ML estimates for possibly hypothetical materials:

compound, theory, result
R-3 MgPSe3(0001) on P-4m2 InGaAs2(100) [zincblende (110)], ML-r²SCAN+rVV10 with HSE06 band edges, valence-band offset (MgPSe₃ minus InGaAs₂) -1.76 eV
FeSe₂(010)/K₂PdCl₄(001) heterojunction, ML-r²SCAN+rVV10 with HSE06 band edges, valence-band offset (FeSe₂ minus K₂PdCl₄) 0.33 eV
Sr₃V₂O₈(0001)/AgScO₂(0001) heterojunction, ML-r²SCAN+rVV10 with HSE06 band edges, valence-band offset (Sr₃V₂O₈ minus AgScO₂) -1.55 eV
SrZn₂As₂(0001)/Ca₂Sn(100) heterojunction, ML-r²SCAN+rVV10 with HSE06 band edges, valence-band offset (SrZn₂As₂ minus Ca₂Sn) -0.61 eV